Neural-network predictions for known or invented materials (not first-principles results).

## K8CrCu12Os3F48 (R-3m)
ML-hybrid DFT (HSE06) results
estimated band gap: 0.8 eV

## hexagonal MgRe2N4 (P63/mmc)
ML-DD-RSH-CAM with spin-orbit coupling results
estimated band gap: 1.0 eV

## triclinic C11H7ClMo3 (P-1)
ML-hybrid DFT (HSE06) results
estimated band gap: 2.1 eV

## BaNiO2 (P212121)
ML-hybrid DFT (HSE06) results
estimated band gap: 3.4 eV

## monoclinic MnVSe4 (P2/m)
ML-hybrid DFT (HSE06) results
estimated band gap: 0.0 eV

## monoclinic Pd4InBi (C2/m)
ML-hybrid DFT (HSE06) results
estimated band gap: 0.0 eV

## cubic CaMnSb6F45 (Pm-3m)
ML-hybrid DFT (HSE06) results
estimated band gap: 2.4 eV

## triclinic Tl23Ta8O32 (P1)
ML-hybrid DFT (HSE06) results
estimated band gap: 1.0 eV